Rough figures, taken from calculations and perturbed at random.

The approximate r2SCAN data give the migration barrier (in all three dimensions) for F migration by the vacancy mechanism in GeO2 (P3121, α-quartz, on O's site, paired with a vacancy of O, charge +1) as about 3.6 eV.
For a system consisting of diffusion of the Ga_Ta-V_Ta complex in WC-type TaN (P-6m2, #187), the approximate r2SCAN migration barrier (within the (0 0 1) plane) is 2.72 eV.
Method: approximate r2SCAN; property: migration barrier (in all three dimensions); structure: Ag hopping between interstitial positions in corundum Al2O3 (R-3c, #167, doubly positive, unpaired electrons: 1); value: 2.19 eV.
In approximate HSE06, the migration barrier (within the (0 0 1) plane) associated with diffusion of the S_O-V_O complex in tetragonal SnO (P4/nmm, #129, doubly positive) is about 0.77 eV.
Within the approximate r2SCAN approximation, the migration barrier (in all three dimensions) for diffusion of the Se_S-V_S complex in zinc blende ZnS (F-43m, #216, doubly positive) takes the value 1.92 eV.
In the case of Na hopping between interstitial positions in ZnTe (singly positive), the migration barrier (in all three dimensions) from approximate HSE06 is about 0.71 eV.
Question: For diffusion of the Al_Si-V_Si complex in 3C-SiC (F-43m, #216, singly negative) (remark: The program warned of excitonic_instability at the lowest form or on the highest hop, so an electronic state may not be the lowest; At the highest saddle the closed shell isn't the lowest electronic state; If the spin changes on the way, to 2 unpaired electrons, the barrier in r2SCAN could be as low as 4.79 eV; If the spin changes on the way, to 2 unpaired electrons, the barrier in HSE06 could be as low as 5.42 eV), what is the migration barrier (in all three dimensions) in approximate r2SCAN? Answer: about 5.6 eV.
According to approximate r2SCAN, the migration barrier (along [0 0 1]) for Ti migration by the interstitial mechanism in GeO2 (P3121, α-quartz, charge +4) equals about 1.4 eV.
Approximate r2SCAN migration barrier (along [0 0 1]) for Br migration by the interstitial mechanism in ZrSiO4 (I41/amd, zircon-type, charge -1) (remark: In r2SCAN a form with the displaced host atom further from the guest, or the host further rearranged, lies up to 1.1 eV below the lowest compact form): 0.3 eV.
Within approximate HSE06, the migration barrier (within the (0 0 1) plane) for H hopping between interstitial positions in wurtzite BeO (P63mc, #186, singly negative) comes to about 1.49 eV.
As for Ru migration by the vacancy mechanism in Mo (Im-3m, bcc, on Mo's site, paired with a vacancy of Mo), the migration barrier (in all three dimensions) with approximate r2SCAN comes out at about 1.38 eV.
